Surrogate-model predictions

Task: estimate the ML-HSE06 result for Cd substituting for In paired with a Cr atom at an interstitial site in zinc-blende InP.
Answer: pair binding energy (Cd_In(-1) + Cr_i(+2) → Cd_In–Cr_i(+1)) 0.91 eV

Task: estimate the estimated HSE06 result for the Al_Ca-Co_i pair in fluorite CaF2 (remark: shallow levels aren't counted).
Answer: charge transition level (0/-1) below the conduction band minimum 0.4 eV

Task: estimate the ML-predicted r2SCAN result for interstitial Si, q = -2 in wurtzite AlN.
Answer: migration enthalpy 1.41 eV

Q: What does estimated HSE06 give for the Cd_C-Ru_C complex in 3C-SiC (F-43m)?
A: The complex binding energy for total charge 0 is 2.12 eV.

Task: estimate the surrogate HSE06 result for Cr on Ge's site next to Pt on Ge's site in diamond-cubic Ge (Fd-3m) (remark: shallow levels aren't counted).
Answer: location of ε(+1/0) above the valence band edge 0.03 eV

Task: estimate the surrogate HSE06 result for C substituting for O with one Mo atom in place of a host Hf atom as its nearest neighbour in monoclinic HfO2.
Answer: charge-conserving binding energy for C_O(-2) + Mo_Hf(+1) → C_O–Mo_Hf(-1) 2 eV

Q: What does surrogate HSE06 give for the Fe_Al-Zn_Al complex in zinc-blende AlAs (F-43m)?
A: The fixed-charge binding energy for Fe_Al(-1) + Zn_Al(-1) → Fe_Al–Zn_Al(-2) is -0.35 eV.

Q: What does surrogate HSE06 give for Nb in place of one Si atom next to substitutional W on the Hf sublattice in hafnon, HfSiO4 (remark: shallow levels aren't counted)?
A: The thermodynamic +1/0 level above the valence band is 4.4 eV.

Q: What does estimated HSE06 give for the Si_O-V_O pair in the 0 charge state in Al2O3 (R-3c) (corundum)?
A: The kinetic barrier to long-range diffusion is 3.6 eV.

Q: What does ML-predicted HSE06 give for a nearest-neighbor pair of an extra, interstitial H atom and Pt substituting for C in cubic diamond (C)?
A: The charge-conserving binding energy for Pt_C(0) + H_i(+1) → Pt_C–H_i(+1) is 2.14 eV.

Task: estimate the ML-predicted HSE06 result for the Ga-on-Zr substitution adjacent to S occupying one O site in baddeleyite (ZrO2).
Answer: binding energy for E_F pinned at the host's own trapped hole's level 2.42 eV

Task: estimate the ML-HSE06 result for substitutional F on the O site in the first coordination shell of Mo on the Ga sublattice in β-Ga2O3 (C2/m) (remark: shallow levels aren't counted).
Answer: +3/+2 level relative to the VBM 1.62 eV

Task: estimate the surrogate HSE06 result for a nearest-neighbor pair of a C interstitial and C on the O site in alpha-quartz SiO2 (P3221) (remark: shallow levels aren't counted).
Answer: transition level for 0/-1 relative to the VBM 5.88 eV

Task: estimate the ML-estimated HSE06 result for the nearest-neighbour configuration of C substituting for Sn and F on the O sublattice in rutile SnO2 (P42/mnm).
Answer: fixed-charge binding energy (q = +2) 0.7 eV

Task: estimate the ML-predicted HSE06 result for Mn on the Sr sublattice next to W at a site normally held by Ti in tetragonal SrTiO3 (I4/mcm) (remark: shallow levels aren't counted).
Answer: position of the +4/+3 level above the VBM 0.56 eV

Q: What does surrogate HSE06 give for the nearest-neighbour configuration of the Cu_Zn substitutional defect and the Ni interstitial in wurtzite ZnO (P63mc) (remark: shallow levels aren't counted)?
A: The transition level above valence band (+2/+1) is 0.82 eV.

Task: estimate the ML-estimated HSE06 result for an O_Ge substitution beside substitutional C on the O sublattice in alpha-quartz GeO2 (P3121).
Answer: binding energy evaluated at mid-gap 4.27 eV

Task: estimate the ML-predicted r2SCAN result for Mn(N) diffusing via V(N) in TaN (WC-type).
Answer: migration barrier 4.8 eV

Task: estimate the surrogate HSE06 result for Ta on Zn's site next to a vacancy of In in InGaZnO4 (P2/m) (an ordered alloy).
Answer: binding energy of the 0 complex 3.08 eV

Task: estimate the surrogate HSE06 result for As on the N sublattice adjacent to the Hf_Ga substitutional defect in wurtzite GaN (P63mc).
Answer: binding energy at E_F = mid-gap -0.17 eV

Q: What does ML-estimated HSE06 give for a complex of substitutional Al on the Hf sublattice and a Mg_Zr substitution in Hf0.5Zr0.5O2 in hafnia's polar orthorhombic form, with Hf and Zr in alternate (001) planes?
A: The binding energy of the pair in charge state -3 is -0.1 eV.

Task: estimate the ML-HSE06 result for Mo interstitial with charge +3 in WS2 (bulk 2H).
Answer: hopping barrier for long-range diffusion 1.49 eV

Task: estimate the surrogate HSE06 result for an extra, interstitial carbon atom next to interstitial hydrogen in bixbyite Y2O3.
Answer: binding energy of the pair in charge state -3 -0.3 eV

Q: What does ML-HSE06 give for the Sn_Ga-Ta_In pair in In0.5Ga0.5As, with In and Ga in alternate (001) planes (the real alloy is mostly random) (remark: shallow levels aren't counted)?
A: The +3/+2 ionization level above the VBM is 0.09 eV.